{"formula": "Gd2Cr3O12", "sg": "P-421m", "case": "(001) surface, from the bulk band edges", "xc": "ML-DFT-HSE06", "ionization energy [eV]": 9.6}